Surrogate-model predictions

compound	symmetry	case	method	remark	result
tetragonal rutile SnO<sub>2</sub>	-	C–N complex (C<sub>O</sub>–N<sub>i</sub>)	surrogate HSE	-	pair binding energy for Fermi level at the valence band maximum (positive means attraction) -1.73 eV
GaN	-	As–In complex (As<sub>Ga</sub>–In<sub>Ga</sub>)	estimated HSE	shallow levels aren't counted	(2+/0) level relative to the valence band maximum 2.49 eV
HfO<sub>2</sub>	Pca2<sub>1</sub>, No. 29	Al–Hf complex (Al<sub>Hf</sub>–Hf<sub>i</sub>)	estimated HSE	-	pair binding energy for Fermi level in the middle of the gap (positive means attraction) 2.1 eV
2H-WSe2	P63/mmc	Ge on W's site next to interstitial Be	ML-estimated HSE	-	pair binding energy for (Ge<sub>W</sub>-Be<sub>i</sub>)<sup>×</sup> formed from Ge<sub>W</sub>′′ + Be<sub>i</sub><sup>••</sup> (positive means attraction) 2.08 eV
theta-Al<sub>2</sub>O<sub>3</sub>	C2/m, No. 12	Be–Be complex (Be<sub>i</sub>–Be<sub>i</sub>)	ML-HSE	shallow levels aren't counted	(4+/2+) level relative to the valence band maximum 3.74 eV
TaC	Fm-3m, No. 225	vacancy-assisted diffusion of substitutional Nb on Ta sites, rock-salt	ML-predicted r²SCAN	-	migration barrier 5.13 eV
beta-Ga<sub>2</sub>O<sub>3</sub>	C2/m, No. 12	H–K complex (H<sub>i</sub>–K<sub>i</sub>)	ML-HSE	shallow levels aren't counted	(2+/0) level relative to the valence band maximum 4.11 eV
monoclinic ZrO2	P21/c	Al on Zr's site next to interstitial Li	ML-predicted HSE	-	pair binding energy for (Al<sub>Zr</sub>-Li<sub>i</sub>)<sup>×</sup> formed from Al<sub>Zr</sub>′ + Li<sub>i</sub><sup>•</sup> (positive means attraction) 1 eV
ZnO	-	As–Ta complex (As<sub>O</sub>–Ta<sub>Zn</sub>)	estimated HSE	-	pair binding energy for (As<sub>O</sub>-Ta<sub>Zn</sub>)<sup>••</sup> formed from As<sub>O</sub>′ + Ta<sub>Zn</sub><sup>•••</sup> (positive means attraction) 2.06 eV
alpha-quartz SiO<sub>2</sub>	P3<sub>2</sub>21, No. 154	B–vacancy complex (B<sub>Si</sub>–V<sub>Si</sub>)	surrogate HSE	-	pair binding energy for (B<sub>Si</sub>-V<sub>Si</sub>)′ formed from B<sub>Si</sub>′ + V<sub>Si</sub><sup>×</sup> (positive means attraction) 0.84 eV
HfZrO<sub>4</sub>	Pc, No. 7	Al–Hf complex (Al<sub>Hf</sub>–Hf<sub>Zr</sub>), atomically ordered alloy	surrogate HSE	shallow levels aren't counted	(0/-) level relative to the valence band maximum 1.01 eV
ZnS	F-43m, No. 216	Pd interstitial migration, zinc-blende, triply positive	ML-r²SCAN	-	migration barrier 0.8 eV
BN	F-43m, No. 216	B–Li complex (B<sub>N</sub>–Li<sub>B</sub>)	ML-estimated HSE	shallow levels aren't counted	(3+/2+) level relative to the valence band maximum 0.4 eV
4H-SiC	P6<sub>3</sub>mc, No. 186	As–Sb complex (As<sub>Si</sub>–Sb<sub>Si</sub>)	ML-HSE	-	pair binding energy for neutral defects (positive means attraction) -0.06 eV
tetragonal GeO<sub>2</sub>	-	Sn–Te complex (Sn<sub>Ge</sub>–Te<sub>O</sub>)	ML-predicted HSE	-	pair binding energy for (Sn<sub>Ge</sub>-Te<sub>O</sub>)<sup>•</sup> formed from Sn<sub>Ge</sub><sup>×</sup> + Te<sub>O</sub><sup>•</sup> (positive means attraction) -0.01 eV
ZnTe	F-43m	Ge migration by the vacancy mechanism, zinc-blende, on Zn's site, paired with a vacancy of Zn, charge 0	ML-predicted r²SCAN	-	migration barrier 1.69 eV